Compound & Functional & Remark & n-type SBH [eV] \\
\hline
RhGe on ZnO(0001) & ML-r2SCAN with HSE06 band edges & this method failed a lab check & -0.05 \\
CaGe₂ deposited on SiGe(110) & ML-r2SCAN with HSE06 band edges & this method failed a lab check & 0.82 \\
V₃Ge deposited on 4H-SiC(0001) & ML-r2SCAN with HSE06 band edges & this method failed a lab check & 0.90 \\
Ti5Sn3 on Si(111), with segregated Au & ML-r2SCAN with HSE06 band edges & this method failed a lab check & 0.40 \\
HfPd3 on AlGaN2(10-10) & ML-r2SCAN with HSE06 band edges & this method failed a lab check & 1.83 \\
TaRh₃ deposited on β-Ga₂O₃(001) & ML-r2SCAN with HSE06 band edges & this method failed a lab check & 0.52 \\
HfRh on F-terminated diamond(001) & ML-r2SCAN with HSE06 band edges & this method failed a lab check & 0.56 \\
Y₅Si₃ deposited on SiGe(110) & ML-r2SCAN with HSE06 band edges & this method failed a lab check & 0.54 \\
Pb deposited on diamond(110) & ML-r2SCAN with HSE06 band edges & this method failed a lab check & 4.04 \\
PtTe on H-terminated diamond(001) & ML-r2SCAN with HSE06 band edges & this method failed a lab check & 4.91 \\
Pb on AlGaN2(10-10) & ML-r2SCAN with HSE06 band edges & this method failed a lab check & 1.98 \\
Mg2La on Ge(001) & ML-r2SCAN with HSE06 band edges & this method failed a lab check & 0.30 \\